Surrogate-model predictions

Crystal, Symmetry, Case, Method, Migration barrier [eV]
bixbyite scandium oxide, Ia-3, "Cu_i migration, +1 charge state", ML-HSE06, 0.83
zinc oxide, -, "Co_i migration, +3 charge state", ML-predicted r2SCAN, 1.29
germanium, -, "Vac_Ge-mediated Pd_Ge diffusion, +1 charge state", ML-estimated r2SCAN, 0.88
GaP, F-43m, "Cu migration by the vacancy mechanism, zinc-blende, on Ga's site, paired with a vacancy of Ga, charge -5", estimated r2SCAN, 1.99
ordered crystalline IGZO, P2/m, "As_i migration, -1 charge state", ML-predicted r2SCAN, 0.76
ordered zinc-blende As2GaIn, P-4m2, "Mo_i migration, +3 charge state", ML-r2SCAN, 1.31
GaAs, F-43m, "C migration by the vacancy mechanism, zinc-blende, on As's site, paired with a vacancy of As, charge -2", estimated r2SCAN, 2.51
zinc telluride, -, "Pd_i migration, +2 charge state", ML-estimated r2SCAN, 0.64
α-quartz germanium dioxide, P3121, "interstitial vanadium diffusion, +3 charge state", estimated r2SCAN, 0.94
fluorite-type calcium fluoride, Fm-3m, "Zr_i migration, +4 charge state", ML-predicted r2SCAN, 2.91
aluminum arsenide, -, "Zr_i migration, neutral", estimated HSE06, 1.85
zinc-blende ZnS, F-43m, "Al_i migration, +1 charge state", ML-r2SCAN, 1.07
anatase titanium dioxide, I41/amd, "W_i migration, +2 charge state", surrogate r2SCAN, 1.74
monoclinic hafnium oxide, P21/c, "Mn_i migration, neutral", estimated r2SCAN, 2.66
SnO2, P42/mnm, "C migration by the vacancy mechanism, rutile, on O's site, paired with a vacancy of O, charge +2", estimated r2SCAN, 2.1
diamond-cubic carbon, Fd-3m, "Vac_C-mediated Sb_C diffusion, -2 charge state", ML-r2SCAN, 9.08
CdTe, F-43m, "Si migration by the interstitial mechanism, zinc-blende, charge -2", ML-predicted r2SCAN, 0.84
WC-type tantalum nitride, P-6m2, Vac_N-mediated Ca_N diffusion, ML-estimated r2SCAN, 4.78
tetragonal strontium titanate, I4/mcm, "H_i migration, -1 charge state", ML-estimated r2SCAN, 0.86
TiN, Fm-3m, "Au migration by the vacancy mechanism, rock-salt, on N's site, paired with a vacancy of N", ML-r2SCAN, 3.47
bixbyite yttrium oxide, Ia-3, "N_i migration, -1 charge state", ML-predicted HSE06, 1.72
α-quartz silica, P3221, "Vac_O-mediated P_O diffusion, -1 charge state", ML-estimated r2SCAN, 4.78
silicon, -, "Ta_i migration, +3 charge state", ML-estimated HSE06, 1.79
Cu2O, Pn-3m, "Ta migration by the interstitial mechanism, cuprite, charge +3", ML-estimated r2SCAN, 1.11
InP, F-43m, "Mo migration by the interstitial mechanism, zinc-blende, charge 0", ML-predicted r2SCAN, 0.97
4H-silicon carbide, P63mc, "Vac_C-mediated I_C diffusion, neutral", surrogate HSE06, 4.46
YOF, R-3m, "Au migration by the interstitial mechanism, rhombohedral, charge -1", estimated r2SCAN, 1.4
orthorhombic disilicon dinitride oxide, Cmc21, "S_i migration, +2 charge state", surrogate HSE06, 1.01
wurtzite beryllium oxide, P63mc, "Cr_i migration, +1 charge state", ML-estimated HSE06, 1.33
Al2O3, C2/m, "Ru migration by the interstitial mechanism, θ-phase, charge +4", ML-r2SCAN, 1.84
In2O3, Ia-3, "P migration by the interstitial mechanism, bixbyite, charge +3", ML-HSE06, 1.61
fluorite-type nickel disilicide, Fm-3m, Vac_Si-mediated Mn_Si diffusion, estimated r2SCAN, 1.79